Estimates for ideal, clean interfaces

ML-estimated r2SCAN+rVV10 predicts that P63/mmc Ti3Al(0001) on R-3 NaBiO3(0001) (remark: this method failed a lab check: work of separation) has a work of separation of 7.35 J/m².

ML-estimated r2SCAN+rVV10 predicts that I4/mmm VNi3(001) on Fm-3m Ag(100) has a work of separation of 2.98 J/m².

ML-estimated r2SCAN+rVV10 predicts that In(101) on a hexagonal Co(10-10) substrate has a work of separation of 2.54 J/m².

ML-estimated r2SCAN+rVV10 predicts that Ta₅B₆(010) on a CuSe₂(101) substrate has a work of separation of 2.26 J/m².

ML-estimated r2SCAN+rVV10 predicts that YGe(010) on a Pd₂B(010) substrate has a work of separation of 2.6 J/m².

ML-estimated r2SCAN+rVV10 gives P21/c Ca3WO6(001) on R-3m SrCN2(01-12) a work of separation of 0.89 J/m².

ML-estimated r2SCAN+rVV10 gives Pt₆Si₅(001) on a Mg(10-11) substrate a work of separation of 2.8 J/m².

ML-estimated r2SCAN+rVV10 predicts that LiZn(110) on a PdCoO₂(01-12) substrate has a work of separation of 2.71 J/m².

ML-estimated r2SCAN+rVV10 predicts that Sm(0001) on a Cu₃Sn(100) substrate has a work of separation of 2.58 J/m².

ML-estimated r2SCAN+rVV10 predicts that Pt₃Ge(112) on a Pd₂B(101) substrate has a work of separation of 3.11 J/m².

ML-estimated r2SCAN+rVV10 gives Co₂MnAl(110) on a Sb₂S₃(100) substrate (remark: this method failed a lab check: work of separation) a work of separation of 1.7 J/m².

ML-estimated r2SCAN+rVV10 predicts that Ga(111) on a tetragonal ZrO₂(100) substrate (remark: this method failed a lab check: work of separation) has a work of separation of 1.03 J/m².

ML-estimated r2SCAN+rVV10 predicts that SrMg(110) on a TaSe₃(001) substrate has a work of separation of 1.8 J/m².

ML-estimated r2SCAN+rVV10 gives HoTl(111) on a hexagonal Co(10-11) substrate a work of separation of 2.97 J/m².

ML-estimated r2SCAN+rVV10 gives P-3m1 HfSe2(0001) on P63/mmc Na3P(0001) a work of separation of 0.51 J/m².

ML-estimated r2SCAN+rVV10 predicts that CaCd₂Sb₂(01-11) on a Ca₃V₂O₈(100) substrate has a work of separation of 0.58 J/m².

ML-estimated r2SCAN+rVV10 predicts that Ti₂GaN(0001) on a LuRh₂(100) substrate has a work of separation of 4.58 J/m².

ML-estimated r2SCAN+rVV10 gives Al(100) on a BaPd(010) substrate a work of separation of 1.29 J/m².

ML-estimated r2SCAN+rVV10 predicts that Ga(001) on a HfSi(001) substrate has a work of separation of 2.03 J/m².

ML-estimated r2SCAN+rVV10 gives ZnAl₂O₄(100) on a CoCr₂O₄(100) substrate a work of separation of 5.45 J/m².

ML-estimated r2SCAN+rVV10 gives RhSi(100) on a SrS(100) substrate (remark: this method failed a lab check: work of separation) a work of separation of 0.79 J/m².

ML-estimated r2SCAN+rVV10 predicts that Pnna GeAsSe(001) on P-31m CaSb2O6(10-12) has a work of separation of 0.36 J/m².

ML-estimated r2SCAN+rVV10 gives HfTe₂(0001) on a PdCu₃(111) substrate a work of separation of 1.13 J/m².

ML-estimated r2SCAN+rVV10 predicts that tetragonal HfO₂(100) on a CuBS₂(101) substrate has a work of separation of 1.01 J/m².